This document contains no calculations or measurements, only machine-learned estimates of what each named method would give. Some random noise has been added.

The predicted relaxed interfacial work of separation for TiN(001) on NiGe(210) (MnP type) with N impurities at 1.4e15 cm⁻² trapped beneath the film (remark: this method has passed no lab check, and failed one on pairs that react), using ML-predicted r2SCAN+rVV10, is 0.9 J/m2.
The value we adopt for the ML-predicted r2SCAN meta-GGA work of separation (relaxed separated slabs minus the joined interface, per unit area, with the impurity on its preferred side) of CuPd(110) on PtCoO2(01-12) (delafossite type) with P at a coverage of 0.38 ML between them (remark: not checked against measurements) is 1.4 J/m2.
Modelling the Au(111)/ZrO2(110) (polar orthorhombic hafnia structure) interface with 1.1e15 atoms/cm² of Cl (remark: this method failed a lab check: a work of adhesion's change between two substrates) with ML-predicted r2SCAN+rVV10, one finds that the work of separation after relaxation is 1.13 J/m2.
For the work of separation after relaxation of a layer of Cu(001) on a substrate of TiSi-terminated Ti5Si3(10-11) (Mn5Si3 type) with Cl at an areal density of 4.1 nm^-2 sandwiched between them (remark: not checked against measurements), ML-predicted r2SCAN meta-GGA yields 1.0 J/m2.
The relaxed film-substrate work of separation obtained with ML-predicted r2SCAN meta-GGA for Ir(001) on IrO2(110) (rutile type) with 10.0 atoms/nm² of O where the two meet (remark: not checked against measurements) is about 0.8 J/m2.
Our ML-predicted r2SCAN meta-GGA estimate of the separation energy per unit area (after relaxation, impurity kept on the side that minimizes the energy) for the Cr(110)/La2O3(0001) (A-type sesquioxide type) interface with Cl at a dose of 1.2e15 cm^-2 (remark: not checked against measurements) is 0.7 J/m2.
The ML-predicted r2SCAN meta-GGA result for the relaxed separation work (lower of the values for leaving the impurity on the film or on the substrate) of NiAl(110) on YB2(10-11) (aluminium diboride type) with O at a coverage of 0.31 ML trapped beneath the film (remark: not checked against measurements) is 0.50 J/m2.
Next is the Ta(110)/HfO2(101) (tetragonal zirconia structure) boundary decorated with Ti at a coverage of 1/3 ML (remark: not checked against measurements), where ML-predicted r2SCAN meta-GGA puts the impurity-modified work of separation at 1.2 J/m2.
With ML-predicted r2SCAN meta-GGA, the film-substrate work of separation (including relaxation, with the impurity remaining on the surface where it is more stable) for the Ag(001)/CaF2(111) (fluorite type) stack with 7.9 Cr atoms per square nanometre between the layers (remark: not checked against measurements) is 0.6 J/m2.
The predicted relaxed work of separation (impurity left on the energetically preferred surface) for W(110) on WSi2(101) (molybdenum disilicide type) with Zr at an areal density of 13.6 nm^-2 where the two meet (remark: not checked against measurements), using ML-predicted r2SCAN meta-GGA, is 3.26 J/m2.
For an overlayer of Co(0001) on CaF2(111) (fluorite type) with 0.29 ML of H at the buried interface (remark: this method failed a lab check: a work of adhesion's change between two substrates), the separation energy per unit area (after relaxation, impurity kept on the side that minimizes the energy) expected from ML-predicted r2SCAN+rVV10 is 0.28 J/m2.
Density functional theory with ML-predicted r2SCAN+rVV10 puts the work of separation after relaxation for a layer of Pd(001) on a substrate of YTaO4(010) (M′-fergusonite type) with 3/4 ML of F sandwiched between them (remark: this method failed a lab check: a work of adhesion's change between two substrates) at 1.01 J/m2.
ML-predicted r2SCAN meta-GGA | an overlayer of In(101) on MoB2(10-14) (rhombohedral MoB2 type) with 13.9 atoms of N per square nanometre at the buried interface (remark: not checked against measurements) | relaxed work of separation | about 1.2 J/m2
This section concerns Ag(111)/ZrO2(111) (baddeleyite structure) with a sheet density of 1.0e15 F atoms per cm² between film and substrate (remark: not checked against measurements), whose relaxed work of separation (impurity left on the energetically preferred surface) in ML-predicted r2SCAN meta-GGA is 1.22 J/m2.
The ML-predicted r2SCAN+rVV10 result for the relaxed separation energy per unit area of the interface between Ir(111) and Al2O3(01-12) (corundum structure) containing 6.2 atoms/nm² of Mg (remark: this method failed a lab check: a work of adhesion's change between two substrates) is about 2.0 J/m2.
